Surrogate-model predictions (not calculations).

[ML-r²SCAN] Mg5Au4Al4 [P21], neutral Mg vacancy defect, Mg-rich chemical potentials: defect formation enthalpy ΔH_f = 1.2 eV
[ML-r²SCAN] KLaAlNbO6 [F-43m], neutral Al vacancy defect, Al-rich chemical potentials: defect formation enthalpy ΔH_f = 12.5 eV
[ML-r²SCAN] FrLaMnSe3 [Cmcm], neutral Se vacancy, Se-rich: defect formation enthalpy ΔH_f = 4.1 eV
[ML-r2SCAN+rVV10] Cs4SrSn3S9 [R3], neutral S vacancy defect, S-rich chemical potentials: defect formation enthalpy ΔH_f = 1.4 eV
[ML-r²SCAN] ONi2Ga [P63/mmc], neutral O vacancy, O-rich: defect formation enthalpy ΔH_f = 2.8 eV
[ML-r²SCAN] Ti2SiN [P63/mmc], neutral Si vacancy, Si-rich: defect formation enthalpy ΔH_f = 1.6 eV
[ML-r2SCAN+rVV10] SrCd4Se5 [P21], neutral Se vacancy defect, Se-rich chemical potentials: defect formation enthalpy ΔH_f = 2.7 eV
[ML-r²SCAN] LaYZnIn [F-43m], neutral In vacancy defect, In-rich chemical potentials: defect formation enthalpy ΔH_f = 2.1 eV
[ML-r²SCAN] GaAl2N3 [Cmc21], neutral Ga vacancy defect, Ga-rich chemical potentials: defect formation enthalpy ΔH_f = 7.6 eV
[ML-r²SCAN] ZnPdF6 [R-3], neutral Pd vacancy defect, Pd-rich chemical potentials: defect formation enthalpy ΔH_f = 10.5 eV
[ML-r2SCAN+U] YBi3Mn4O14 [R32], neutral O vacancy defect, O-rich chemical potentials: defect formation enthalpy ΔH_f = 2.0 eV
[ML-r²SCAN] V12ReOs3 [P2/m], neutral vanadium vacancy defect, V-rich chemical potentials: defect formation enthalpy ΔH_f = 3.4 eV
[ML-r²SCAN] La4Gd2CuTe2S2O20 [P-1], neutral O vacancy defect, O-rich chemical potentials: defect formation enthalpy ΔH_f = 2.7 eV
[ML-r²SCAN] MgCuSi2P4 [I-4], neutral P vacancy, P-rich: defect formation enthalpy ΔH_f = 1.9 eV
[ML-r2SCAN+rVV10] HfMn4Ag2Te9 [Fd-3m], neutral Ag vacancy, Ag-rich: defect formation enthalpy ΔH_f = 0.5 eV
[ML-r2SCAN+rVV10] SnAs2O7 [C2], neutral O vacancy defect, O-rich chemical potentials: defect formation enthalpy ΔH_f = 2.2 eV
[ML-r²SCAN] LaPd2P2 [I4/mmm], neutral La vacancy defect, La-rich chemical potentials: defect formation enthalpy ΔH_f = 4.4 eV
[ML-r²SCAN] Mn14Co5Pd2 [P63/mmc], neutral Mn vacancy defect, Mn-rich chemical potentials: defect formation enthalpy ΔH_f = 1.2 eV
[ML-r2SCAN+rVV10] CuPSe2 [P21/c], neutral Cu vacancy defect, Cu-rich chemical potentials: defect formation enthalpy ΔH_f = 0.4 eV
[ML-r2SCAN+rVV10] KPrSiSe4 [P21], neutral Se vacancy defect, Se-rich chemical potentials: defect formation enthalpy ΔH_f = 2.5 eV
[ML-r2SCAN+rVV10] FeSnS [P213], neutral Sn vacancy defect, Sn-rich chemical potentials: defect formation enthalpy ΔH_f = 0.9 eV
[ML-r²SCAN] Mn2RuGe [F-43m], neutral Ru vacancy defect, Ru-rich chemical potentials: defect formation enthalpy ΔH_f = 0.4 eV
[ML-r²SCAN] LaNiAl4 [Pmma], neutral Ni vacancy defect, Ni-rich chemical potentials: defect formation enthalpy ΔH_f = 2.1 eV
[ML-r2SCAN+U] Mg2ZnIrO6 [P-4m2], neutral O vacancy defect, O-rich chemical potentials: defect formation enthalpy ΔH_f = 2.2 eV
[ML-r2SCAN+U] BaCoMn2O5 [P4/nmm], neutral O vacancy defect, O-rich chemical potentials: defect formation enthalpy ΔH_f = 3.7 eV
[ML-r²SCAN] LiCdZn7GaSe2S8 [P21], neutral Ga vacancy defect, Ga-rich chemical potentials: defect formation enthalpy ΔH_f = 5.0 eV
[ML-r2SCAN+U] Ba2NiWO6 [R-3m], neutral W vacancy, W-rich: defect formation enthalpy ΔH_f = 13.9 eV
[ML-r²SCAN] Zr4GaN2 [P63/mmc], neutral N vacancy, N-rich: defect formation enthalpy ΔH_f = 4.5 eV
[ML-r²SCAN] NbCrW14 [Im-3m], neutral W vacancy defect, W-rich chemical potentials: defect formation enthalpy ΔH_f = 3.6 eV
[ML-r²SCAN] Ca8Mg4Zn3Cu3 [P4/nmm], neutral Zn vacancy defect, Zn-rich chemical potentials: defect formation enthalpy ΔH_f = 0.6 eV
[ML-r2SCAN+rVV10] Ba3Ca2As2Te2 [R-3m], neutral Te vacancy defect, Te-rich chemical potentials: defect formation enthalpy ΔH_f = 4.5 eV
[ML-r²SCAN] ZrNi3Al2 [P6/mmm], neutral Al vacancy defect, Al-rich chemical potentials: defect formation enthalpy ΔH_f = 2.7 eV